Estimated by a model fitted to DFT

film of V3B4(112) (Immm) on Cu3Al(001) (Pmmn)
functional: surrogate r2SCAN+rVV10
work of separation: 3.16 J/m²

Fd-3m LaNi2(100) on Ibam Ba2ZnSb2(010)
functional: surrogate r2SCAN+rVV10
remark: this method failed a lab check: work of separation
work of separation: 1.43 J/m²

W(110) on TiB(210) (FeB structure)
functional: surrogate r2SCAN+rVV10
remark: this method has passed no lab check, and failed one on pairs that react
work of separation: 5.01 J/m²

P63/mmc Ti3Al(0001) on Im-3m Na(100)
functional: surrogate r2SCAN+rVV10
work of separation: 1.16 J/m²